AsF38O14Rb7W7 [C2/c, No. 15] | ML-HSE | estimated energy gap 4.21 eV
AgGeLiS4Th [I-4, No. 82] | ML-DD-r²SCANH with spin-orbit coupling | estimated energy gap 1.87 eV
Ag2BaSSe3Si [P1, No. 1] | ML-HSE | estimated energy gap 1.36 eV
Ca5Cd5F2O18Tl6 [P2_1, No. 4] | ML-HSE | estimated energy gap 1.41 eV
AsCsF3NO3 [I-4, No. 82] | ML-HSE | estimated energy gap 5.13 eV
CdN2Sn [Pcca, No. 54] | ML-DD-RSH-CAM with spin-orbit coupling | estimated energy gap 0.93 eV
C12H16PdClMo4O6 [P-42_1c, No. 114] | ML-HSE | estimated energy gap 1.55 eV
CeLaO5Ti [P2_1/m, No. 11] | ML-HSE | estimated energy gap 2.53 eV
As2CeK3O8 [P2_1/m, No. 11] | ML-HSE | estimated energy gap 4.11 eV
As2BeCl [P2_1/c, No. 14] | ML-HSE | estimated energy gap 1.84 eV
AsFeOSr [P4/nmm, No. 129] | ML-HSE | estimated energy gap 0.69 eV
ordered Mg0.5Hg0.5SiP2 [I-4, No. 82] | ML-DD-RSH-CAM with spin-orbit coupling | estimated energy gap 2.20 eV